Predictions of a model fitted to DFT for real and hypothetical materials (not first-principles results).

monoclinic SnBaSb2S6 (P21/m, No. 11)
functional: ML-r2SCAN+rVV10
compression modulus: 34 GPa